Provenance: each value below was estimated by a machine-learned model emulating the named method, and none was calculated or measured. Some random noise has been added.

Density functional theory with surrogate r²SCAN puts the interfacial segregation energy for the Rh/Si(111) interface with interstitial Au (remark: an idealized interface) at about -2.46 eV.
Our surrogate r²SCAN estimate of the segregation energy per atom (most stable interface position minus a position inside the semiconductor) for the Fe interstitial at the buried interface of NbGe2 (CrSi2 type)-covered SiGe(110) (remark: an idealized interface) is -2.19 eV.
The surrogate r²SCAN result for the solute segregation energy (energy with the dopant at its preferred interface site less that with it in the semiconductor) of the Zr interstitial at the junction of amorphous Mg0.8Al0.2O1.1 and Si(100) (remark: an idealized interface; a learned potential made the glass) is -1.2 eV.
The segregation energy obtained with surrogate r²SCAN for a single Li interstitial in the interfacial region of Mo (bcc)/Si(111) (remark: an idealized interface) is about -0.5 eV.
With surrogate r²SCAN, the segregation energy per atom (most stable interface position minus a position inside the semiconductor) for a single Na interstitial at the V3Ge/Si(111) interface (remark: an idealized interface) is -1.26 eV.
Surrogate r²SCAN predicts the segregation energy (best interface site versus semiconductor bulk, negative values favour pile-up) for the H_i defect where Yb3Si5 (AlB2 type with ordered vacancies) meets SiGe(100) (remark: an idealized interface) to be -1.4 eV.
Using surrogate r²SCAN, we find that the dopant segregation energy (positive if the dopant prefers the semiconductor interior to every interface site) for Al at a site normally held by Si at the interface that SiGe(100) forms with Hf2Ga (remark: an idealized interface) is -0.6 eV.
For the TaB2 (AlB2 type)/Si(100) interface with an interstitial Pd atom (remark: an idealized interface), the dopant segregation energy at the surrogate r²SCAN level of theory is -2.2 eV.
Q: What is the surrogate r²SCAN solute segregation energy (energy with the dopant at its preferred interface site less that with it in the semiconductor) for the Ba/Si(100) interface with P occupying one Si site (remark: an idealized interface)? A: about -0.87 eV.
Using surrogate r²SCAN, we find that the interfacial segregation energy for As substituting for Si at the NiGe (MnP type)/Si(110) interface (remark: an idealized interface) is about -0.7 eV.
The surrogate r²SCAN number for the segregation energy (dopant energy at the best interface site minus that inside the semiconductor) of a single Cu interstitial at the plane of contact between Na and Si(110) (remark: an idealized interface) is -1.6 eV.
The surrogate r²SCAN functional places the segregation energy (energy change on moving the dopant from inside the semiconductor to its most stable interface site) for an extra Hf atom between lattice sites in the interfacial region of LaSi2/SiGe(110) (remark: an idealized interface) at -2.41 eV.
[surrogate r²SCAN] The dopant segregation energy (positive if the dopant prefers the semiconductor interior to every interface site) for Zn at a site normally held by Si at the boundary between Si(100) and a film of amorphous Nb2O5 (remark: an idealized interface; a learned potential made the glass) is -1.6 eV.
Entry for ZrSi2 on Ge(100) with P substituting for Ge at the interface (remark: an idealized interface): surrogate r²SCAN best-site segregation energy (interface minus semiconductor interior) = -2.1 eV.
Estimated energy of segregation (dopant at the optimal interface site minus dopant in the semiconductor) for one F atom in an interstitial position at the Ge(111) face beneath a layer of Al (remark: an idealized interface) (surrogate r²SCAN): -1.9 eV.
